Estimates, from a fitted model

Columns: ML-estimated T_m [K]; ML-estimated bulk modulus B [GPa]; ML-estimated heat conductivity [W/(m K)]; ML-estimated polycrystalline Young's modulus [GPa]; ML-estimated atomic volume [Å³]
BaLiI3, 840 20 0.52 25.8 36.3
Ba2NdScSe5, 1700 49 0.77 68 28.9
Sr2SO5, 1600 68 1.78 76 14.44
AlPd3, 1600 170 44.2 170 14.33
LaO, 2700 130 42.8 167 17.13
BiBr0.76I0.24 (C2/m), 630 20 0.66 20.2 35.0
Cs0.45Na0.55Cl, 880 20 0.99 25.9 29.7
Ti0.9Ga0.1, 1600 110 7.4 134 17.16
HfMg2, 1300 64 24.1 93 22.1
Re2Br, 1700 76 12.0 99 19.35
BHCl2, 220 7.7 3.61 11.4 19.95
Fe2PCl7, 550 16 1.29 21.9 24.4
O4RbW, 990 39 1.37 48.9 16.68
La7Pd16, 1600 110 26.6 98 19.82
HoTl3NdI3Br6, 860 18 0.317 22.0 35.8
Co8TiS8, 1400 120 2.95 155 14.26
Co8Sn9Ir26 (P4/mbm), 1700 260 12.2 252 14.61
LuIr5, 2500 250 26.1 300 16.45
La2SnSe3O2, 1500 61 1.74 77 22.2
Ca0.9Cd0.1F2, 1500 80 4.12 103 13.40
LaGe2, 1500 71 13.7 70 23.4
Fe0.2Os0.8, 2600 360 60 562 13.58
BrCl5, 190 6.7 0.97 10.6 28.7
I2O7, 460 28 5.6 58 14.39
Cs2W2O7, 1100 40 1.29 56 17.43
NbPd2, 1900 210 48.7 231 15.30
NiIn2, 1000 90 101 104 18.86
Tl2HfCl6 (Fm-3m), 910 20 0.56 23.6 27.8
Cr3N2, 2000 270 14.0 372 9.32
VCoO4, 1500 90 5.8 145 11.34
TiGe3 (Pm-3m), 1200 100 30.5 167 16.41
In2Lu, 1400 68 22.0 78 24.1